At the ML-r2SCAN+rVV10 with HSE06 band edges level, Lu2SiO5 (20-1) on AgAlSe2 (101) shows a valence offset (film less substrate) of -2.50 eV.

At the ML-r2SCAN+rVV10 level, KMnBi (P4/nmm, tetragonal) shows a shear modulus of 14.9 GPa.